A fitted model's guesses for possibly hypothetical materials (not first-principles results).

When Gd4TiPbO10 (space group P-3m1) is calculated with ML-GW (G₀W₀@r²SCAN), the predicted electronic band gap is 3.54 eV.
We ran ML-HSE06 on Ag5Ca3Ir2Mg4Pd6 (space group P4/mmm) and found that its predicted electronic band gap is 0.00 eV.